Estimated by a model fitted to DFT

ML-r²SCAN+rVV10 predicts that the hexagonal FeSn(20-21)/rhombohedral SrCN2(01-12) interface (remark: this method failed a lab check: work of separation) has a work of separation of 0.47 J/m².

ML-r²SCAN+rVV10 predicts that the fcc Cu(100)/trigonal Mg3Sb2(0001) interface (remark: this method failed a lab check: work of separation) has a work of separation of 1.61 J/m².

ML-r²SCAN+rVV10 gives the monoclinic NbTe2(20-1)/trigonal SnSe2(0001) interface (remark: this method failed a lab check: work of separation) a work of separation of 0.33 J/m².

ML-r²SCAN+rVV10 predicts that Mo(110) on MgSiN2(100) (β-NaFeO2 structure) (remark: this method failed its lab check) has a work of separation of 2.54 J/m².